Output of a DFT surrogate for known or invented materials (not first-principles results)

We ran an ML model of a dielectric-dependent hybrid + SOC on Sr0.5Ca0.5TiO3/Ba0.5Sr0.5Sn0.25Ti0.75O3 on BaHf0.25Ti0.75O3(001) (remark: this method failed a lab check) and found that its band offset CBM(Ba₀.₅Sr₀.₅Sn₀.₂₅Ti₀.₇₅O₃) − CBM(Sr₀.₅Ca₀.₅TiO₃) is -0.1 eV. When Pmmn Cu3Sn(001) on F-43m GaAs(110) is calculated with ML-r2SCAN+rVV10 (remark: this method failed a lab check), the work of separation W_sep is 1.0 J m-2.